junction between In$_{0.3125}$Al$_{0.6875}$As$_{0.9375}$P$_{0.0625}$ and Zn$_{0.625}$Cd$_{0.375}$S$_{0.125}$Se$_{0.875}$ on InP(110)
functional: ML-HSE06+SOC
remark: this method failed a lab check
valence band offset (first layer relative to the second layer): 0.68 eV

junction between Ga$_{0.375}$In$_{0.625}$Sb and Al$_{0.9375}$Ga$_{0.0625}$As$_{0.25}$Sb$_{0.75}$ on GaSb(001)
functional: ML-HSE06+SOC
remark: this method failed a lab check
valence band offset (first layer relative to the second layer): 0.69 eV

junction between Al$_{0.0625}$Ga$_{0.9375}$As$_{0.4375}$Sb$_{0.5625}$ and GaSb on InP(001)
functional: ML-HSE06+SOC
remark: this method failed a lab check
valence band offset (first layer relative to the second layer): -0.43 eV

junction between Ga$_{0.75}$In$_{0.25}$P and AlAs on InP(110)
functional: ML-HSE06+SOC
remark: this method failed a lab check
valence band offset (first layer relative to the second layer): 0.21 eV